A fitted model's guesses (not simulated directly).

We ran ML-r2SCAN on Sr₆Sn₂Ge in P6̄2m (300 K) and found that its median velocity of the phonons responsible for heat conduction is 1.73 km/s.
We ran ML-r2SCAN on La₁₀Ni₂Sn₂Ge₅C₂ in Imma and found that its Young's modulus is 85 GPa.
When Sc₃Pd₇B₂ in R3̄m is calculated with ML-r2SCAN, the Re(ε) at 633 nm is -2.5.
When Y₂FeC in Immm is calculated with ML-r²SCAN+rVV10, the largest spin magnetic moment in an atom-centered sphere is 2.10 Bohr magnetons.
When NaLiCdSiTe4 in I-4 is calculated with ML-HSE06+D3, the magnetization M is 0.000 μ_B/atom.
We ran ML-r2SCAN on Ca₃CrN₄ in Pmn2₁ and found that its electron effective mass including polaronic renormalisation is 5.1 m₀.
We ran ML-r²SCAN with HSE06 band edges on Li in contact with 4H-SiC (0001) (remark: this method failed a lab check) and found that its φBp is 2.06 eV.
When ZrZn in I41/amd is calculated with ML-r2SCAN (remark: probably metallic, and in good metals electrons carry most of the heat), the glass limit of κ_lat is 0.777 W/m·K.